| Crystal | Method | Remark | Threshold shift [V] |
|---|---|---|---|
| amorphous SiO2/HfO2 with a mixed-oxide dipole layer (50% Gd, 50% Ho) | ML-r2SCAN | a learned potential made the glass; this method failed a lab check; the HfO2 is largely crystalline | -0.39 |